ML estimates for known or invented materials (not calculations)

At the ML-HSE06 with spin–orbit coupling level, the GaAs–Al$_{0.25}$Ga$_{0.75}$As$_{0.8125}$Sb$_{0.1875}$ heterointerface, (001) orientation, at the in-plane lattice constant of InP shows a predicted band gap of GaAs of 0.7 eV.
According to ML-HSE06 with spin–orbit coupling, In0.125Al0.625Ga0.25As0.5Sb0.5/In0.625Al0.3125Ga0.0625As0.5P0.5 on GaAs(001) has a predicted band gap of In$_{0.125}$Al$_{0.625}$Ga$_{0.25}$As$_{0.5}$Sb$_{0.5}$ of 1.1 eV.